Machine-learning estimates, not calculations

| Crystal | Space group | System | Theory | Result |
|---|---|---|---|---|
| α-quartz SiO2 | - | complex of Ag replacing a Si atom and N in place of one O atom | ML-predicted HSE06 | reaction energy gain for Ag_Si(0) + N_O(0) → Ag_Si–N_O(0) 3.29 eV |
| A-type La2O3 | - | nearest-neighbor pair of an extra, interstitial N atom and substitutional F on the O sublattice | surrogate HSE06 | binding energy (positive if they attract) (F_O(+1) + N_i(+1) → F_O–N_i(+2)) -0.05 eV |
| wurtzite ZnO | - | substitutional Sn on the Zn sublattice paired with an extra, interstitial Ni atom | surrogate HSE06 | binding energy (attraction positive) for Sn_Zn(+2) + Ni_i(0) → Sn_Zn–Ni_i(+2) 0.08 eV |
| α-Al2O3 | - | complex of a C_Al substitution and a Fe_Al substitution | estimated HSE06 | binding energy of the neutral pair 1.79 eV |
| h-BN | P63/mmc | complex of a Ca atom occupying a B site and Si substituting for B | estimated HSE06 | binding energy in the neutral charge state 3 eV |
| zinc-blende GaP | - | La occupying one Ga site in the first coordination shell of the Ga-on-P substitution | ML-predicted HSE06 | Fermi-level-dependent binding energy at the valence band's top 0.51 eV |
| cubic GaAs | - | W at a site normally held by Ga paired with the Zn_Ga substitutional defect at nearest-neighbour distance | ML-estimated HSE06 | binding energy (positive if they attract) (W_Ga(+3) + Zn_Ga(-1) → W_Ga–Zn_Ga(+2)) 0.74 eV |
| monoclinic Ga2O3 | - | As on O's site next to Mo on Ga's site | ML-predicted HSE06 | complex binding energy, As_O(+1) + Mo_Ga(+2) → As_O–Mo_Ga(+3) -0.13 eV |
| 4H-SiC | P63mc | B_C-F_i complex | ML-predicted HSE06 | fixed-charge binding energy for B_C(0) + F_i(+1) → B_C–F_i(+1) 2.17 eV |
| cubic Y2O3 | - | niobium atom occupying an yttrium site next to silicon at an yttrium site | ML-predicted HSE06 | charge-conserving binding energy for Nb_Y(+1) + Si_Y(+1) → Nb_Y–Si_Y(+2) 0.36 eV |
| zinc-blende GaSb | - | complex of Cu at an interstitial site and substitutional Nb on the Ga site at nearest-neighbour separation | ML-predicted HSE06 | fixed-charge binding energy for Nb_Ga(0) + Cu_i(+1) → Nb_Ga–Cu_i(+1) 0.19 eV |
| monoclinic ZrO2 | P21/c | nearest-neighbor pair of an O_i interstitial and a Fe_Zr substitution | ML-estimated HSE06 | binding energy of the -3 complex -0.13 eV |
| monoclinic HfO2 | P21/c | Cd on the Hf site beside C in place of one Hf atom | ML-predicted HSE06 | binding energy at E_F = mid-gap 0.69 eV |
| β-Si3N4 | P63/m | P on N's site next to a vacancy of N | ML-predicted HSE06 | binding energy of the -1 complex 1.2 eV |
| C-type Sc2O3 | - | one La atom in place of a host Sc atom adjacent to an empty Sc lattice site | ML-predicted HSE06 | binding energy (positive if they attract) (between neutral defects) 0.66 eV |
| bixbyite In2O3 | Ia-3 | Be occupying one In site immediately neighbouring a single Se atom replacing O | estimated HSE06 | energy lowering upon pairing, Be_In(-1) + Se_O(+2) → Be_In–Se_O(+1) 2.25 eV |
| 2H-WS2 | P63/mmc | Be substituting for W with substitutional Cl on the S site as its nearest neighbour | ML-estimated HSE06 | binding energy (positive if they attract) (Be_W(-3) + Cl_S(+1) → Be_W–Cl_S(-2)) 2.25 eV |
| C | Fd-3m | K_i-N_i complex | ML-HSE06 | equilibrium binding energy at the valence band's top -0.21 eV |
| hexagonal GaN | - | substitutional lithium on the gallium sublattice paired with strontium replacing a gallium atom | ML-HSE06 | binding energy evaluated at mid-gap -0.13 eV |
| HfZrO4 | Pc | Ga on the O sublattice directly beside one Ag atom in place of a host Zr atom, an ordered alloy | surrogate HSE06 | pair binding energy (Ag_Zr(-3) + Ga_O(-3) → Ag_Zr–Ga_O(-6)) -0.64 eV |
| silicon | - | complex of a Ni atom at an interstitial site and a Si interstitial | estimated HSE06 | binding energy of the complex formed via Ni_i(0) + Si_i(0) → Ni_i–Si_i(0) 0.79 eV |
| CaF2 | Fm-3m | substitutional B on the Ca site immediately neighbouring a single Se atom replacing F | estimated HSE06 | binding energy (positive if they attract) (B_Ca(+1) + Se_F(+3) → B_Ca–Se_F(+4)) 1.12 eV |
| zinc-blende InP | - | N substituting for P next to a Cu_i interstitial | estimated HSE06 | binding energy (positive if they attract) (N_P(0) + Cu_i(+1) → N_P–Cu_i(+1)) 0.12 eV |
| B3 AlAs | - | Ag_Al-Na_Al pair | estimated HSE06 | association energy for Ag_Al(0) + Na_Al(-1) → Ag_Al–Na_Al(-1) 0.4 eV |